crystal; theory; remark; n-type SBH [eV]
Pt3Sn on AlAs(001); ML-r2SCAN with HSE06 band edges; this method failed a lab check; 0.91
TaPd3 on Ga2AsP(001); ML-r2SCAN with HSE06 band edges; this method failed a lab check; 1.05